La2BiCuS5 in Pnma, La-on-Bi antisite / ML-r²SCAN with HSE06 band edges (remark: further charges may be stable) / transition level above valence band (0/-1): 1.75 eV
Tm6UO12 in R-3, Mg on Tm's site / ML-r²SCAN with HSE06 band edges (remark: further charges may be stable; 4f levels left out) / transition level above valence band (0/-1): 1.14 eV
Dy4Ho2MgCu2S11 in R-3, Cu on Ho's site / ML-HSE06 (remark: further charges may be stable; 4f levels left out) / transition level above valence band (0/-1): 0.28 eV
Sc2O3 in Ia-3, Ni-for-Sc substitution / ML-PBE0 (remark: further charges may be stable) / transition level above valence band (0/-1): 1.55 eV